Predictions of a model fitted to DFT for possibly hypothetical materials (not first-principles results):

Q: What does ML-r2SCAN+U give for Zn2CuSi3O9 (space group F222)?
A: The shear elastic modulus is 45.0 GPa.

Q: What does ML-r²SCAN give for Li2TaTi5Al7Co2Ni2 (space group I4/mmm)?
A: The shear elastic modulus is 82 GPa.

Task: estimate the ML-r²SCAN result for Ti4Si2C3 (space group P63/mmc).
Answer: shear elastic modulus 144 GPa

Task: estimate the ML-r2SCAN+rVV10 result for Cs5SnN3 (space group P2_1/c).
Answer: shear elastic modulus 8.7 GPa

Task: estimate the ML-r²SCAN result for Zr11AsC2N4 (space group P63/mcm).
Answer: shear elastic modulus 97 GPa

Task: estimate the ML-r²SCAN result for Mg4Ni5Bi4 (space group P4122).
Answer: shear elastic modulus 29.7 GPa

Task: estimate the ML-r2SCAN+rVV10 result for Rb2BeBr4 (space group I-4).
Answer: shear elastic modulus 7.8 GPa

Task: estimate the ML-r²SCAN result for Ti24CrIn16W7 (space group P-3m1).
Answer: shear elastic modulus 58 GPa

Q: What does ML-r²SCAN give for Ni6Al2B (space group Fm-3m)?
A: The shear elastic modulus is 63 GPa.

Q: What does ML-r²SCAN give for TiPdPtCu (space group I-4m2)?
A: The shear elastic modulus is 83 GPa.

Task: estimate the ML-r2SCAN+rVV10 result for Y8GaTe4S3 (space group R-3m).
Answer: shear elastic modulus 45.8 GPa

Q: What does ML-r²SCAN give for LaNiSn2 (space group Cmcm)?
A: The shear elastic modulus is 39.8 GPa.